## Cu(001) on Y2Si2O7(110) (thortveitite structure)
ML-r²SCAN+rVV10 with HSE06 band edges results
electron barrier: 2.38 eV